At the ML-r2SCAN level, a-Nb79N17O4 (2.264 g/cc) (remark: a learned potential made the glass) shows a static k value of 17.6.
At the ML-r2SCAN level, amorphous Mg90Si6Ni4 oxide (remark: a learned potential made the glass) shows a static k value of 9.8.